According to ML-HSE06 hybrid DFT, S18H32Cl2N2O4 (P-1) has an estimated band gap of 3.85 eV. According to ML-r2SCAN+rVV10 with HSE06 band edges, the Cu(100)/1L MoSe₂ junction (remark: this method failed a lab check) has an electron barrier of 0.67 eV.